Machine-learning estimates for possibly hypothetical materials (not calculations)

Crystal & Space group & Case & Method & Remark & Result \\
\hline
Co$_{8}$MgZr$_{3}$ & #160 & - & ML-r²SCAN & - & plasma frequency 2.7 eV \\
amorphous SiO$_{2}$/HfO$_{2}$ with a mixed-oxide dipole layer (50% La, 50% Ca) & - & - & ML-r²SCAN & a learned potential made the glass; this method failed a lab check; the HfO2 is largely crystalline & threshold shift -0.80 V \\
CaLa2O4 & P1 & - & ML-HSE06 & - & predicted band gap 4.9 eV \\
amorphous Si42C58 at 2.253 g/cm³ & - & - & ML-r²SCAN+rVV10 & a learned potential made the glass & formation energy 0.4 eV/atom \\
B$_{2}$BaLaO$_{6}$ & #148 & - & ML-r²SCAN & without LO-TO splitting & top optical phonon 1205 cm-1 \\
Pb(111) on Ti-terminated Ti$_{2}$SC(0001) & - & - & ML-r²SCAN+rVV10 & this method failed a lab check & work of separation 2.8 J/m² \\
Pb(111) on Sc2Si2O7(110) (thortveitite structure) & - & - & ML-r²SCAN+rVV10 with HSE06 band edges & - & electron barrier 1.7 eV \\
Ca3Ag3Ga8 & Immm & neutral Ga vacancy, Ga-rich & ML-r²SCAN & - & defect formation energy 1.2 eV \\
TiH$_{2}$–ZnO(0001) interface & - & - & ML-r²SCAN with HSE06 band edges & this method failed a lab check & electron barrier -0.5 eV \\
MgRhSc$_{4}$ & #216 & - & ML-r²SCAN & - & energy of formation -0.4 eV/atom \\
TlSbTeS & P-1 & - & ML-r²SCAN+rVV10 & - & energy of formation -0.3 eV/atom \\
CsFInO$_{4}$P & #198 & - & ML-HSEsol & - & energy of formation -2.4 eV/atom \\
Ga2NbN3 & I4/mmm & - & ML-LAK & - & energy of formation -0.4 eV/atom \\
amorphous Y57Ge43 oxide & - & - & ML-r²SCAN+rVV10 & a learned potential made the glass & formation energy -2.9 eV/atom \\
Cd0.5625Mg0.4375Te/Cd0.75Mg0.25Te on CdTe(001) & - & - & ML-HSE06+SOC & this method failed a lab check & electron barrier from the first layer into the second -0.2 eV \\
Sr12Te2Se5S5 & C2/m & - & ML-r²SCAN+rVV10 & without LO-TO splitting & top optical phonon 231 cm-1 \\
Ta2C & Pnnm & (100) surface & ML-r²SCAN & - & work function 4.8 eV \\
AgAl$_{6}$Pd$_{3}$Si$_{2}$ & #194 & - & ML-r²SCAN & - & predicted band gap 0.0 eV \\
largely disordered AlNi/a-Al$_{2}$O$_{3}$ interface & - & - & ML-r²SCAN & a learned potential made the glass; this method failed a lab check & effective work function 3.9 eV \\
CuGeNb & #189 & - & ML-r²SCAN & without LO-TO splitting & top optical phonon 290 cm-1 \\
Cd$_{2}$Li$_{5}$Sr$_{3}$ & #65 & - & ML-GGA-PBEsol & - & phonon-limited resistivity at 300 K 31 μΩ cm \\
F$_{6}$Fr$_{2}$Ti & #164 & - & ML-r²SCAN & - & mean electron mass 45 m_e \\
a-SrO–TiO$_{2}$ (59 mol% SrO, 41 mol% TiO$_{2}$) & - & - & ML-r²SCAN & a learned potential made the glass & static dielectric constant 15 \\
ZrRu2 on β-Ga2O3(-201) & - & - & ML-r²SCAN & - & interface energy -1.2 J/m² \\